Estimates from a network trained on simulations for real and hypothetical materials (not simulated directly)

Q: What does ML-DFT (r2SCAN) give for tetragonal Ca2MgNi6As6 [No. 115]?
A: The Fermi-level density of states is 0.502 per eV per atom.

Q: What does ML-DFT (r2SCAN) give for tetragonal Ca8Ta18Zn9InAg2 [No. 111]?
A: The second-order elastic constant C33 is 119 GPa.

Q: What does ML-DFT (r2SCAN) give for cubic Pd3ScS4 [No. 223]?
A: The ρ_calc is 5.77 g/cm³.

Task: estimate the ML-r2SCAN+U result for MgFeCo2O6 [P1].
Answer: Θ_D from the first moment of the phonon DOS 793 K

Q: What does ML-r2SCAN+rVV10 with HSE06 band edges give for the TiAl(110)/ScN(100) interface (remark: this method failed a lab check)?
A: The p-type Schottky barrier is 1.02 eV.

Q: What does ML-DFT (r2SCAN) give for monoclinic CsBe2F5 [No. 5]?
A: The maximum energy harvesting figure of merit is 0.09 GPa.

Task: estimate the ML-r2SCAN+rVV10 result for the Tl(0001)–YTaO4(010) (M′-fergusonite structure) interface.
Answer: separation between the metal and substrate slabs 2.76 Å

Task: estimate the ML-r2SCAN+rVV10 result for the Pb(001)–HfC(110) (rock salt structure) interface (remark: this method failed a lab check).
Answer: effective work of adhesion min(W_sep, 2γ_metal) 0.93 J/m^2